{"compound": "BiGd₃O₁₄Rh₄", "space_group": "R-3m", "method": "ML-r²SCAN", "bulk modulus [GPa]": 196}
{"compound": "CsFeO₂", "space_group": "P2₁", "system": "(10-1) surface plane, from the bulk band edges", "method": "ML-HSE", "valence band maximum below the vacuum level [eV]": 4.86}
{"compound": "amorphous Ga33Ge6S61", "method": "ML-r2SCAN+D3", "remark": "a learned potential made the glass", "formation energy per atom [eV atom⁻¹]": -0.63}
{"compound": "wurtzite-stannite Cu₂S₄SiZn", "system": "point defect Bi_S, growth conditions giving the lowest defect formation energy", "method": "ML-r2SCAN with HSE06 band edges", "remark": "further charges may be stable", "midgap formation energy [eV]": 2.10}